Machine-learning estimates, not calculations

Compound & Method & Remark & W_sep [J/m^2] \\
\hline
Fm-3m GeTe(100) on Fm-3m BaO(100) & ML-r²SCAN+rVV10 & - & 0.59 \\
Ni3C (01-12)/Fe2O3 (0001) & ML-r²SCAN+rVV10 & this method failed a lab check: work of separation & 2.85 \\
Sr2In2O5 (100)/AlInAs2 (001) [zincblende (100)] & ML-r²SCAN+rVV10 & - & 2.78 \\
P63/mmc CrSb(10-10) on Pbca PdSe2(001) & ML-r²SCAN+rVV10 & this method failed a lab check: work of separation & 0.74 \\
Fm-3m Au(111) on R-3m PtTe(0001) & ML-r²SCAN+rVV10 & - & 1.11 \\
Ti5Si3 (10-10)/CoPt (100) & ML-r²SCAN+rVV10 & - & 5.2 \\
BaNb4O6 (100)/VN (100) & ML-r²SCAN+rVV10 & - & 3.53 \\
DyH2 (111)/Ti5Si3 (0001) & ML-r²SCAN+rVV10 & - & 2.16 \\
cubic CuI (100)/Xe (110) & ML-r²SCAN+rVV10 & - & 0.14 \\
Pnma TiB(101) on Fd-3m ZrMo2(100) & ML-r²SCAN+rVV10 & - & 4.53 \\
CsCl (100)/PtP2 (100) & ML-r²SCAN+rVV10 & - & 0.6 \\
WB (001)/Pd3S (001) & ML-r²SCAN+rVV10 & - & 2.75 \\
Cs2O (10-14)/SrZnO2 (001) & ML-r²SCAN+rVV10 & - & 0.84 \\
Ni3B (010)/RuO2 (100) & ML-r²SCAN+rVV10 & - & 3.27 \\
Sn (110)/MgV2O6 (001) & ML-r²SCAN+rVV10 & this method failed a lab check: work of separation & 0.39 \\
ZrRu (100)/Ta3Al2C (100) & ML-r²SCAN+rVV10 & - & 5.74 \\